Calculated results with some random noise added

With approximate hybrid DFT (HSE06), we obtain for Fe migration by the interstitial mechanism in Al2O3 in C2/m (θ-phase, charge +1, unpaired electrons: 3) a barrier to migration in the [0 1 0] direction of 0.16 eV. Calculations on V_Ga-mediated Y_Ga diffusion in cubic GaSb in F-43m (zinc-blende, charge state -3) with approximate hybrid DFT (HSE06) (remark: The lowest form's or the saddle's largest moves, in the smaller cell and then in HSE06, add up to over 0.8 Å, so HSE06's value is less sure) yield a 3D migration barrier of 1.88 eV. With approximate DFT (r2SCAN), we obtain for Zr migration by the vacancy mechanism in In2O3 in Ia-3 (bixbyite, on In's site, paired with a vacancy of In, charge -2) a 3D migration barrier of 3.06 eV. Calculations on V_Y-mediated Al_Y diffusion in cubic Y2O3 in Ia-3 (bixbyite, charge state -3) with approximate DFT (r2SCAN) yield a 3D migration barrier of 1.75 eV. With approximate hybrid DFT (HSE06), we obtain for Zn migration by the vacancy mechanism in BeO in P63mc (wurtzite, on Be's site, paired with a vacancy of Be, charge -2) a migration barrier in the (0 0 1) plane of 1.53 eV. With approximate DFT (r2SCAN), we obtain for Sn hopping between interstitial positions in tetragonal SrTiO3 in I4/mcm (tetragonal, charge state +4) a 3D migration barrier of 2.01 eV.